{"formula": "La4Sb3N(111) slab", "sg": "No. 221", "xc": "ML-r2SCAN+rVV10", "surface energy σ [J/m2]": 0.92}
{"formula": "Cs4Hg3ZnIn2Al2Te12(110) slab", "sg": "No. 15", "xc": "ML-r²SCAN", "surface energy σ [J/m2]": 0.18}
{"formula": "Ta2Ru3Ge", "sg": "P4/mmm", "case": "(100) surface", "xc": "ML-r²SCAN", "surface energy σ [J/m2]": 2.16}
{"formula": "Mg2TeSe", "sg": "I-42d", "case": "(001) surface", "xc": "ML-r2SCAN+rVV10", "surface energy σ [J/m2]": 0.70}
{"formula": "TiFe12(110) slab", "sg": "No. 139", "xc": "ML-r²SCAN", "surface energy σ [J/m2]": 2.43}
{"formula": "IrBiS", "sg": "P213", "case": "(110) surface", "xc": "ML-r²SCAN", "surface energy σ [J/m2]": 1.15}
{"formula": "Y3Mg4Sc2(10-1) slab", "sg": "No. 10", "xc": "ML-r²SCAN", "surface energy σ [J/m2]": 1.02}
{"formula": "LiBe2BO4(120) slab", "sg": "No. 31", "xc": "ML-r²SCAN", "surface energy σ [J/m2]": 1.08}
{"formula": "Ca5Ge2Ru2O14(10-11) slab", "sg": "No. 162", "xc": "ML-r²SCAN", "surface energy σ [J/m2]": 1.21}
{"formula": "BaSrZr2O6", "sg": "P21", "case": "(30-1) surface", "xc": "ML-r²SCAN", "surface energy σ [J/m2]": 1.25}
{"formula": "FeBi2Se4(11-20) slab", "sg": "No. 166", "xc": "ML-r2SCAN+rVV10", "surface energy σ [J/m2]": 0.59}
{"formula": "Sc3O3(TaO4)", "sg": "No. 2", "case": "(-111)-oriented surface", "xc": "ML-r²SCAN", "surface energy σ [J/m2]": 0.96}